None of the values below was calculated or measured; each is a machine-learned estimate of what the named method would yield. Some random noise has been added.

If ML-predicted HSE06 is used for SiGe with one As atom in place of a host Si atom sitting right next to substitutional Sr on the Si site, the resulting pair dissociation energy (energy needed to split the neutral pair into isolated neutral defects) is about 1.0 eV.
Within ML-predicted HSE06, the trapping energy (energy released when the neutral cluster binds one more neutral interstitial) for the Zn interstitial bound to a single C3V defect in Si comes to about 5.0 eV.
ML-predicted HSE06 predicts the pair binding energy for a defect pair in Ge (Fd-3m) with substitutional Mg next to one Nb atom in place of a host Ge atom (remark: all defects neutral) to be 1.7 eV.
The ML-predicted HSE06 complex binding energy (sum of the two neutral formation energies minus that of the neutral pair) for Ge (Fd-3m) containing Zn occupying one Ge site and B on a host lattice site as nearest neighbours is 0.3 eV.
For Pd at an interstitial site trapped at a vacancy in silicon, ML-predicted HSE06 gives the neutral-pair binding energy (positive when the pair is more stable than its separate neutral parts) as 3.69 eV.
We consider the Bi2V complex in Si with B at an interstitial site attached (remark: all defects neutral), for which the ML-predicted HSE06 interstitial trapping energy is 5.22 eV.
The ML-predicted HSE06 result for the vacancy-dopant cluster binding energy (amount by which the neutral cluster lies below all its isolated neutral parts) of the C2BeV complex in silicon is 2.4 eV.
If you need the total binding energy (neutral cluster relative to all its separate neutral parts, positive if bound) for a monovacancy with three Sn and one Be substituted in its first shell in Ge (Fd-3m), ML-predicted HSE06 gives 2.47 eV.
Using ML-predicted HSE06, we find that the pair stabilization energy (energy saved by combining two neutral defects into a neutral complex) for interstitial C as a nearest neighbour of H on the Ge sublattice in SiGe, ordered as zinc blende (the real alloy is random) is about 3.39 eV.
ML-predicted HSE06 complex binding energy (sum of the two neutral formation energies minus that of the neutral pair) for SiGe, ordered as zinc blende (the real alloy is random) with the S_Ge substitutional defect sitting right next to Sb on the Si sublattice: about 1.06 eV.
Applied to C substituting for Si in the first coordination shell of the P-on-Si substitution in SiGe (remark: all defects neutral), ML-predicted HSE06 gives the pair binding energy as about 0.19 eV.
Turning to a pair of adjacent defects in SiGe, ordered as zinc blende (the real alloy is random) comprising Ca at a site normally held by Ge and Fe at a site normally held by Ge, the ML-predicted HSE06 binding energy (energy released when two neutral defects form a neutral pair) amounts to 1.0 eV.
